Estimates, from a fitted model

For each compound: ML-estimated elastic constant c12 [GPa]; ML-estimated thermal conductivity [W/(m K)]; ML-estimated Debye temperature θ_D [kelvins]; ML-estimated bulk modulus [gigapascals]; ML-estimated energy of formation [eV per atom]
Zn0.24Cd2.76Al intermetallic = 46 59 210 59 0.00
Ta0.95Nb0.05Se0.83 = 70 3.1 244 80 -0.70
Al0.76Sn0.04Co6.32W0.88 intermetallic (Pm-3m) = 170 21 451 210 -0.09
YbGa2IO4 = 64 4.0 312 80 -2.45
ordered Cs0.5Rb0.5Cl = 7.9 0.9 165 17 -2.27
V0.73Cr0.27 intermetallic = 130 37 415 180 -0.03
CuC2 = 41 14 423 90 0.50
K2Sr3In2Br14 = 13 0.59 139 16 -1.84
manganese diantimonide (MnSb2) = 23 9 246 49 -0.13
gadolinium silver chloride Gd2AgCl2 = 34 3.4 199 49 -1.51
CaRhNi4 intermetallic = 100 34 393 140 -0.19
yttrium platinum fluoride Y3PtF13 = 45 1.8 341 66 -3.60
Au0.8Co5.688Mo0.88Ni0.632 intermetallic = 160 17 391 200 0.04
Rb2AgSbCl6 = 19 0.46 170 25 -1.45
phosphine (PH3) = 2.8 5.7 235 4.7 0.02
cesium potassium gallium chloride Cs2KGaCl6 = 10 0.62 169 17 -2.04